* CeGeHSe [R3m]: ML-r²SCAN+rVV10 hole eff. mass 7 m_e
* amorphous Si49Mg44Ti7 oxynitride with 9% N: ML-r²SCAN (remark: a learned potential made the glass) form. energy -2.8 eV/atom
* HfNiAs2 [P63mc]: ML-r²SCAN shear modulus μ 58 GPa
* Li3Sr2US6 [C2/m], Li vacancy, in the growth that favours it most: ML-r²SCAN with HSE06 band edges (remark: further charges may be stable) defect formation energy at mid-gap 0.5 eV
* Cr₂FeRh₁₂Ti [P3]: ML-r²SCAN estimated band-gap energy 0.0 eV
* CSi [P6₃mc], P dopant on a Si site (P_Si): an ML model of the study of a defect (r²SCAN, against HSE06's band edges) (remark: further charges may be stable) E_form (mid-gap Fermi level, growth conditions favoring the defect) 0.1 eV
* platinum(001)/sodium tantalate (010) interface: ML-r²SCAN+rVV10 with HSE06 band edges Schottky barrier height for electrons 1.1 eV
* CsPaRbS₆Y₂ [P4₃2₁2]: ML-r²SCAN+rVV10 CBM effective mass 2.1 m_e
* KO₆Ta₂(110) [P4₃]: ML-r²SCAN IP 6.1 eV
* fcc cobalt(111) on top of cubic Nb₃Al₂C(110): ML-r²SCAN+rVV10 (remark: this method failed a lab check) work of separation W_sep 3.9 J m-2
* Au₁₂Cr₃V [P4/mmm]: ML-r²SCAN estimated band-gap energy 0.0 eV
* Mn₄Se₈Y [P2/m]: ML-r²SCAN enthalpy of formation -1.0 eV/atom
* Ga₃Ge₂O₁₄Ra₃Ta [P321]: ML-r²SCAN K0 97 GPa
* trigonal ThCu₂P₂(0001)/cubic rubidium hexachloroplatinate (111) heterostructure: ML-r²SCAN+rVV10 with HSE06 band edges valence-band edge of ThCu₂P₂ above that of Rb₂PtCl₆ 2.4 eV
* amorphous Ti69Bi19Al6Ta6 oxide: ML-r²SCAN+rVV10 (remark: a learned potential made the glass) mass density (ρ) 5.4 g/cm^3
* N₈O₁₃Ru₂₁Sc₇(010) [Imm2]: ML-r²SCAN surface energy γ 1.2 J m-2
* amorphous TiBBaON (28 at.% Ti, 8.4 at.% B, 3.6 at.% Ba, 35.4 at.% O and 24.6 at.% N): ML-r²SCAN with HSE06's shift (remark: a learned potential made the glass; this method failed a lab check) estimated Tauc gap energy ET 3.1 eV
* BaGaHSn [P3m1]: ML-r²SCAN static relative permittivity 21
* indium phosphide/Ga₀.₇₅Al₀.₂₅Sb heterostructure (substrate: GaSb(001)): ML-HSE06 with spin–orbit coupling (remark: this method failed a lab check) valence-band edge of InP above that of Al₀.₂₅Ga₀.₇₅Sb -0.7 eV
* HO₃P [P2₁/c]: ML-r²SCAN+rVV10 CBM effective mass 0.5 m_e
* KMn(SO4)2 [C2/m]: ML-r²SCAN+U hole eff. mass 7 m_e
* TiPt₈/AlGaSb₂(110) stack: ML-r²SCAN γ_int -0.7 J m-2
* amorphous S-Ga (33 at.% Ga, balance S): an ML model of a learned potential mass density (ρ) 3.0 g/cm^3
* amorphous As28Al17Ge5Te26Se24: an ML model of a learned potential mass density (ρ) 4.6 g/cm^3